Compound & Symmetry & Functional & Modulus of rigidity (G) [GPa] \\
\hline
Nb3Sb3P4O22 & Pna21 & ML-r2SCAN+rVV10 & 38 \\
Y4SnSb2Te & I-4m2 & ML-r2SCAN+rVV10 & 39 \\
Zn$_3$GaAl$_{12}$ & P4/mmm & ML-r²SCAN & 34 \\
Sm$_6$TeO$_{12}$ & R$\bar{3}$ & ML-r²SCAN & 68 \\
Ta2CrSn & P42/mmc & ML-r²SCAN & 84 \\
CaZn$_2$Bi$_4$B$_2$Te$_8$S$_4$ & Pm & ML-r2SCAN+D4 & 14 \\
Ca$_2$PdZn & F$\bar{4}$3m & ML-r²SCAN & 16 \\
Cu$_3$W & C2/m & ML-r²SCAN & 70 \\
In$_3$O$_2$Te$_2$ & R$\bar{3}$m & ML-r²SCAN & 18 \\
La2TaAg6MoPd6 & Amm2 & ML-r²SCAN & 39 \\
Gd$_9$Co$_3$Ni$_{12}$H$_{10}$ & Pm & ML-r²SCAN & 44 \\
Ba$_4$As$_3$ & I$\bar{4}$3d & ML-GGA-PBEsol & 15 \\
NaBaSn & Cmcm & ML-r²SCAN & 13 \\
SrYBrCl$_4$ & Pnma & ML-r²SCAN & 13 \\
ordered Rb$_{0.5}$Na$_{0.5}$SbO$_3$ & R$\bar{3}$ & ML-r²SCAN & 31 \\
BaPtAu$_2$Ga$_4$ & P4/mmm & ML-r²SCAN & 26 \\